Approximate values: calculated results with some random noise added.

The approximate HSE06 prediction for the binding energy (positive if they attract) (between neutral defects) of S on As's site next to a vacancy of Ga in CuAu-I ordered InGaAs2 (P-4m2, an ordered alloy) (remark: S_As–v_Ga(0) may not be converged; v_Ga can rearrange into a lower defect) is 1.1 eV.
For O on N's site next to Zn on Ga's site in wurtzite GaN (P63mc), the binding energy (positive if they attract) (between neutral defects) expected from approximate HSE06 is about 3.82 eV.
Evaluating the binding energy (positive if they attract) (between neutral defects) for a nearest-neighbor Si_{Hf}–Ti_{Hf} pair in hafnium(IV) oxide (Pca2_1, no. 29) with approximate HSE06 gives about 0.25 eV.
With the approximate HSE06 functional, the binding energy (positive if they attract) (between neutral defects) for a nearest-neighbor H_{i}–H_{i} pair in theta-aluminum(III) oxide works out to about 3.0 eV.
Question: For a nearest-neighbor Vac_{B}–Vac_{N} pair in hexagonal boron nitride (remark: v_B can rearrange into a lower defect), what is the binding energy (positive if they attract) (between neutral defects) in approximate HSE06? Answer: 6.53 eV.
The table lists the approximate HSE06 binding energy (positive if they attract) (between neutral defects) for Zn on In's site next to Zn on In's site in zinc-blende InP (F-43m) (remark: the host may rearrange around Zn_In–Zn_In(0)) as 0.3 eV.
Question: For Ti on Mo's site next to interstitial H in 2H-MoS2 (P63/mmc), what is the binding energy (positive if they attract) (between neutral defects) in approximate HSE06? Answer: about 1.44 eV.
For a nearest-neighbor S_{O}–Vac_{Ga} pair in beta-gallium sesquioxide (C2/m, no. 12) (remark: S_O–v_Ga can rearrange into a lower defect; v_Ga can rearrange into a lower defect), the binding energy (positive if they attract) (between neutral defects) expected from approximate HSE06 is about 4.0 eV.
Density functional theory with approximate HSE06 puts the binding energy (positive if they attract) (between neutral defects) for a nearest-neighbor Hf_{Al}–O_{i} pair in sapphire (aluminum(III) oxide) at 3.7 eV.
Within approximate HSE06, the binding energy (positive if they attract) (between neutral defects) for a nearest-neighbor N_{C}–O_{C} pair in 3C-carborundum (F-43m, no. 216) comes to about -0.20 eV.
Result for Au on Si's site next to interstitial Si in diamond cubic Si (Fd-3m) (remark: Au_Si–Si_i(0) has rearranged away from the named sites), approximate HSE06 level, binding energy (positive if they attract) (between neutral defects): 2.6 eV.
For the binding energy (positive if they attract) (between neutral defects) of a nearest-neighbor Be_{Ga}–S_{O} pair in monoclinic gallium sesquioxide, approximate HSE06 yields about 1.5 eV.
Approximate HSE06 puts the binding energy (positive if they attract) (between neutral defects) for a nearest-neighbor Pt_{Si}–Te_{Si} pair in diamond cubic elemental silicon at 1.93 eV.
With the approximate HSE06 functional, the binding energy (positive if they attract) (between neutral defects) for a nearest-neighbor F_{O}–Li_{Zn} pair in indium gallium zinc oxide (P2/m, no. 10, ordered mixed crystal) works out to 3.13 eV.
We consider a nearest-neighbor Ag_{Zn}–Na_{Zn} pair in sphalerite (zinc monosulfide), for which the approximate HSE06 binding energy (positive if they attract) (between neutral defects) is 0.81 eV.
Modelling C on Si's site next to N on C's site in 4H-SiC (P63mc) with approximate HSE06, one finds that the binding energy (positive if they attract) (between neutral defects) is about 1.55 eV.
Approximate HSE06 binding energy (positive if they attract) (between neutral defects) for a nearest-neighbor Si_{Hf}–Si_{Hf} pair in baddeleyite-type hafnium(IV) oxide: about 0.5 eV.
According to approximate HSE06, the binding energy (positive if they attract) (between neutral defects) for C on N's site next to Mg on Si's site in β-Si3N4 (P63/m) (remark: C_N–Mg_Si can rearrange into a lower defect) equals 1.84 eV.
